Cu-Sn-Pd-Rh compound Cu2Sn2Pd3Rh9 (#166) by ML-DFT (r2SCAN) -> min. plasma freq. 2.89 eV
Li2ZnGeSe4 (I-4) by ML-hybrid DFT (HSE06) -> optical reflectivity at photon energies below Eg 0.154
magnesium hafnium tin oxide Mg2HfSnO6 (#146) by ML-DFT (r2SCAN) -> r²SCAN bandgap excluding SOC 4.64 eV
YbTi3Al22Pd8 (Imm2) by ML-DFT (r2SCAN) -> ν 0.261